Surrogate-model predictions

{"compound": "film of SrMnO3(100) (Pm-3m) on Cu3VSe4(100) (P-43m)", "method": "surrogate r2SCAN+rVV10", "ideal work of separation [J/m²]": 1.22}
{"compound": "film of Ir(111) (Fm-3m) on SrGa4(101) (I4/mmm)", "method": "surrogate r2SCAN+rVV10", "ideal work of separation [J/m²]": 3.74}
{"compound": "film of TiSe2(0001) (P-3m1) on Nb3Ge(100) (Pm-3n)", "method": "surrogate r2SCAN+rVV10", "ideal work of separation [J/m²]": 2.07}
{"compound": "Pmc21 AlGaN2(100) [wurtzite (11-20)] on Fm-3m Na2O(110)", "method": "surrogate r2SCAN+rVV10", "ideal work of separation [J/m²]": 1.3}
{"compound": "film of Li2O(111) (Fm-3m) on LaNbO4(010) (C2/c)", "method": "surrogate r2SCAN+rVV10", "ideal work of separation [J/m²]": 0.53}
{"compound": "film of BP(100) (F-43m) on ThNiSn(110) (F-43m)", "method": "surrogate r2SCAN+rVV10", "ideal work of separation [J/m²]": 2.79}
{"compound": "film of Ba2Nb5O9(001) (P4/mmm) on BaZnOS(010) (Cmcm)", "method": "surrogate r2SCAN+rVV10", "remark": "this method failed a lab check: work of separation", "ideal work of separation [J/m²]": 0.67}
{"compound": "film of Nb2Se3(10-1) (P21/m) on BaBiO3(111) (C2/m)", "method": "surrogate r2SCAN+rVV10", "remark": "this method failed a lab check: work of separation", "ideal work of separation [J/m²]": 1.34}
{"compound": "film of Pt2Ge(10-10) (P-62m) on ScNi2(100) (Fd-3m)", "method": "surrogate r2SCAN+rVV10", "ideal work of separation [J/m²]": 4.67}
{"compound": "film of Zr5Te6(10-10) (P-3m1) on YPO4(100) (I41/amd)", "method": "surrogate r2SCAN+rVV10", "remark": "this method failed a lab check: work of separation", "ideal work of separation [J/m²]": 0.53}
{"compound": "I4/mmm TiAl3(112) on Pnma YScO3(100)", "method": "surrogate r2SCAN+rVV10", "remark": "this method failed a lab check: work of separation", "ideal work of separation [J/m²]": 1.52}
{"compound": "film of TiRu(111) (Pm-3m) on LuIr2(110) (Fd-3m)", "method": "surrogate r2SCAN+rVV10", "ideal work of separation [J/m²]": 4.97}
{"compound": "film of Mo2GaC(0001) (P63/mmc) on Fe3O4(111) (Fd-3m)", "method": "surrogate r2SCAN+rVV10", "ideal work of separation [J/m²]": 3.62}
{"compound": "CuZn(110) on rhombohedral trifluoride-structured AlF3(11−20)", "method": "surrogate r2SCAN+rVV10", "remark": "this method failed a lab check: a work of adhesion's change between two substrates", "ideal work of separation [J/m²]": 0.27}
{"compound": "film of HfSe3(001) (P21/m) on ZrO2(100) (P42/nmc)", "method": "surrogate r2SCAN+rVV10", "ideal work of separation [J/m²]": 0.6}
{"compound": "film of PtSi(101) (Pnma) on ThNi2(0001) (P6/mmm)", "method": "surrogate r2SCAN+rVV10", "ideal work of separation [J/m²]": 3.7}
{"compound": "film of TmIn3(111) (Pm-3m) on TaB(010) (Cmcm)", "method": "surrogate r2SCAN+rVV10", "ideal work of separation [J/m²]": 3.54}
{"compound": "I4/mcm CuAl2(101) on C2/m NbSb2(10-1)", "method": "surrogate r2SCAN+rVV10", "ideal work of separation [J/m²]": 1.43}
{"compound": "film of Au(111) (Fm-3m) on MgIn2S4(100) (Fd-3m)", "method": "surrogate r2SCAN+rVV10", "remark": "this method failed a lab check: work of separation", "ideal work of separation [J/m²]": 0.86}
{"compound": "film of ZrSi2(010) (Cmcm) on KErS2(10-14) (R-3m)", "method": "surrogate r2SCAN+rVV10", "remark": "this method failed a lab check: work of separation", "ideal work of separation [J/m²]": 1.16}
{"compound": "film of ThSe(100) (Fm-3m) on Ir4Si5(001) (P21/m)", "method": "surrogate r2SCAN+rVV10", "ideal work of separation [J/m²]": 2.13}
{"compound": "film of V3Sb(110) (Pm-3n) on ScGe(001) (Cmcm)", "method": "surrogate r2SCAN+rVV10", "ideal work of separation [J/m²]": 3.58}
{"compound": "P6/mmm YGa2(0001) on P63mc CdS(11-20)", "method": "surrogate r2SCAN+rVV10", "remark": "this method failed a lab check: work of separation", "ideal work of separation [J/m²]": 2.26}
{"compound": "film of Ti2AlC(0001) (P63/mmc) on YCrO3(100) (Pnma)", "method": "surrogate r2SCAN+rVV10", "remark": "this method failed a lab check: work of separation", "ideal work of separation [J/m²]": 3.76}
{"compound": "Pm-3m ScAl3(111) on I-42m Zr3GeO8(101)", "method": "surrogate r2SCAN+rVV10", "remark": "this method failed a lab check: work of separation", "ideal work of separation [J/m²]": 1.85}
{"compound": "Pbam Y4C5(100) on P-1 Fe3Al2Si3(001)", "method": "surrogate r2SCAN+rVV10", "remark": "this method failed a lab check: work of separation", "ideal work of separation [J/m²]": 2.43}
{"compound": "film of NbP(103) (I41md) on SnSe(100) (Pnma)", "method": "surrogate r2SCAN+rVV10", "remark": "this method failed a lab check: work of separation", "ideal work of separation [J/m²]": 0.65}
{"compound": "Ca(111) on cubic perovskite-structured SrVO3(110)", "method": "surrogate r2SCAN+rVV10", "remark": "this method has passed no lab check, and failed one on pairs that react", "ideal work of separation [J/m²]": 1.94}
{"compound": "film of MoP2(010) (Cmc21) on V(110) (Im-3m)", "method": "surrogate r2SCAN+rVV10", "ideal work of separation [J/m²]": 3.96}
{"compound": "film of PtSn2(111) (Fm-3m) on SmSI(0001) (R-3m)", "method": "surrogate r2SCAN+rVV10", "remark": "this method failed a lab check: work of separation", "ideal work of separation [J/m²]": 0.35}
{"compound": "film of HfB2(10-11) (P6/mmm) on NbIr(110) (P4/mmm)", "method": "surrogate r2SCAN+rVV10", "ideal work of separation [J/m²]": 4.67}
{"compound": "Fd-3m LuIr2(110) on Fd-3m LaRh2(110)", "method": "surrogate r2SCAN+rVV10", "ideal work of separation [J/m²]": 4.79}